{"compound": "anti-CdI2-type Ta2C(01−11) covered by Ni(111)", "method": "ML-r2SCAN+rVV10", "remark": "this method failed a lab check", "work of separation W_sep [J/m²]": 4.34}
{"compound": "rock salt-type TiN(110) covered by CuZn(110)", "method": "ML-r2SCAN+rVV10", "remark": "this method failed a lab check", "work of separation W_sep [J/m²]": 2.65}
{"compound": "delafossite-type PtCoO2(11−20) covered by K(110)", "method": "ML-r2SCAN+rVV10", "remark": "this method failed a lab check", "work of separation W_sep [J/m²]": 1.66}
{"compound": "lithium niobate-type LiTaO3(11−20) covered by Pb(111)", "method": "ML-r2SCAN+rVV10", "remark": "this method failed a lab check", "work of separation W_sep [J/m²]": 0.40}
{"compound": "MnP-type PtSi(210) covered by Os(0001)", "method": "ML-r2SCAN+rVV10", "remark": "this method failed a lab check", "work of separation W_sep [J/m²]": 3.50}
{"compound": "HfO2(001) (tetragonal zirconia type) covered by Tl(0001)", "method": "ML-r2SCAN+rVV10", "remark": "this method failed a lab check", "work of separation W_sep [J/m²]": 0.43}
{"compound": "Fe(110) on Ti-ended Ti5Si3(0001) (Mn5Si3 structure)", "method": "ML-r2SCAN+rVV10", "remark": "this method failed a lab check", "work of separation W_sep [J/m²]": 3.66}
{"compound": "rock salt-type BaO(110) covered by NiAl(110)", "method": "ML-r2SCAN+rVV10", "remark": "this method failed a lab check", "work of separation W_sep [J/m²]": 1.39}
{"compound": "Ga2O3(100) (β-gallia type) covered by Rh(001)", "method": "ML-r2SCAN+rVV10", "remark": "this method failed a lab check", "work of separation W_sep [J/m²]": 1.19}
{"compound": "Sr(001) on HfGeO4(112) (scheelite structure)", "method": "ML-r2SCAN+rVV10", "remark": "this method failed a lab check", "work of separation W_sep [J/m²]": 2.30}
{"compound": "orthorhombic perovskite-type CaTiO3(100) covered by Zr(0001)", "method": "ML-r2SCAN+rVV10", "remark": "this method failed a lab check", "work of separation W_sep [J/m²]": 2.42}
{"compound": "Pd(001) on KBr(001) (rock salt structure)", "method": "ML-r2SCAN+rVV10", "remark": "this method failed a lab check", "work of separation W_sep [J/m²]": 0.66}
{"compound": "rock salt-type NbC(110) covered by Sn(100)", "method": "ML-r2SCAN+rVV10", "remark": "this method failed a lab check", "work of separation W_sep [J/m²]": 2.42}
{"compound": "CuAu(101) on CaO(001) (rock salt structure)", "method": "ML-r2SCAN+rVV10", "remark": "this method failed a lab check", "work of separation W_sep [J/m²]": 0.86}
{"compound": "Ti-terminated tetragonal perovskite-type PbTiO3(100) covered by Mg(0001)", "method": "ML-r2SCAN+rVV10", "remark": "this method failed a lab check", "work of separation W_sep [J/m²]": 1.20}
{"compound": "Ti-terminated aluminium diboride-type TiB2(0001) covered by Pd(111)", "method": "ML-r2SCAN+rVV10", "remark": "this method failed a lab check", "work of separation W_sep [J/m²]": 5.72}
{"compound": "Pb(001) on SrF2(111) (fluorite structure)", "method": "ML-r2SCAN+rVV10", "remark": "this method failed a lab check", "work of separation W_sep [J/m²]": 0.26}
{"compound": "wurtzite-type AlN(11−20) covered by Ni(001)", "method": "ML-r2SCAN+rVV10", "remark": "this method failed a lab check", "work of separation W_sep [J/m²]": 2.53}
{"compound": "anti-rutile-type Ti2N(101) covered by Cu3Au(111)", "method": "ML-r2SCAN+rVV10", "remark": "this method failed a lab check", "work of separation W_sep [J/m²]": 2.83}
{"compound": "orthorhombic perovskite-type NaTaO3(001) covered by Cu3Au(111)", "method": "ML-r2SCAN+rVV10", "remark": "this method failed a lab check", "work of separation W_sep [J/m²]": 0.75}
{"compound": "CuAl2-type Ni2B(101) covered by Sb(0001)", "method": "ML-r2SCAN+rVV10", "remark": "this method failed a lab check", "work of separation W_sep [J/m²]": 2.01}
{"compound": "rutile-type MgF2(101) covered by Rh(001)", "method": "ML-r2SCAN+rVV10", "remark": "this method failed a lab check", "work of separation W_sep [J/m²]": 0.72}
{"compound": "tugarinovite-type MoO2(010) covered by Pd(111)", "method": "ML-r2SCAN+rVV10", "remark": "this method failed a lab check", "work of separation W_sep [J/m²]": 1.25}
{"compound": "Ir(001) on NbN(110) (rock salt structure)", "method": "ML-r2SCAN+rVV10", "remark": "this method failed a lab check", "work of separation W_sep [J/m²]": 4.62}